## Cr3O5 [P-43m]
ML-r2SCAN+U results
B$_0$: 214 GPa

## hexagonal Ba(PO$_2$)$_2$·H$_2$O [P6$_5$]
ML-DFT-r2SCAN results
B$_0$: 36.5 GPa

## V5C4N [Immm]
ML-DFT-r2SCAN results
B$_0$: 315 GPa

## orthorhombic Y$_2$Si$_4$Ru$_5$Rh$_5$ [Immm]
ML-DFT-r2SCAN results
B$_0$: 209 GPa

## cubic Zr$_4$Sr$_3$CaSn$_4$ [P$\bar{4}$3m]
ML-DFT-r2SCAN results
B$_0$: 54 GPa

## triclinic CsHSeO$_3$ [P$\bar{1}$]
ML-DFT-r2SCAN results
B$_0$: 19.1 GPa

## Ti3W13 [Pm-3m]
ML-DFT-r2SCAN results
B$_0$: 275 GPa

## Fe2W2O9 [Cmc21]
ML-r2SCAN+U results
B$_0$: 60 GPa

## monoclinic ZnAu$_2$F$_{12}$ [C2/c]
ML-DFT-r2SCAN results
B$_0$: 25.2 GPa

## tetragonal Sc$_4$CoZn$_3$ [P4/mmm]
ML-DFT-r2SCAN results
B$_0$: 85 GPa

## VFeGeCl6F3 [P1]
ML-r2SCAN+U+rVV10 results
B$_0$: 18.8 GPa

## Co12Ge2Te5Se9 [Pmn21]
ML-DFT-r2SCAN results
B$_0$: 67 GPa

## cubic OMgSi [F$\bar{4}$3m]
ML-DFT-r2SCAN results
B$_0$: 103 GPa

## rhombohedral Li$_6$Sc$_7$Sb$_3$Se$_{18}$ [R$\bar{3}$]
ML-r2SCAN+rVV10 results
B$_0$: 47.8 GPa

## orthorhombic PbGa$_2$S$_4$ [Pnma]
ML-DFT-r2SCAN results
B$_0$: 42.9 GPa

## tetragonal Mn$_3$V$_{33}$Cr$_2$Rh$_{22}$ [P4/mmm]
ML-DFT-r2SCAN results
B$_0$: 200 GPa

## orthorhombic MgAuO$_2$ [Cmmm]
ML-DFT-r2SCAN results
B$_0$: 147 GPa

## rhombohedral Ba$_6$Pt$_2$S [R$\bar{3}$]
ML-DFT-r2SCAN results
B$_0$: 15.5 GPa

## Mg3AuGe3Sb2 [P-62m]
ML-DFT-r2SCAN results
B$_0$: 61 GPa

## Y(SO2)(AsF6) [P21/c]
ML-DFT-r2SCAN results
B$_0$: 23.0 GPa

## orthorhombic Hf$_2$Al$_{14}$Fe$_3$Co$_{12}$Pd$_3$ [Cmc2$_1$]
ML-DFT-r2SCAN results
B$_0$: 164 GPa

## triclinic Ca$_2$Ge$_3$F$_{15}$ [P1]
ML-r2SCAN+rVV10 results
B$_0$: 21.7 GPa

## monoclinic Th$_4$Pd$_2$InGe$_4$ [C2/m]
ML-DFT-r2SCAN results
B$_0$: 105 GPa

## monoclinic BaZr$_2$CuHg$_8$ [C2/c]
ML-DFT-PBEsol results
B$_0$: 71 GPa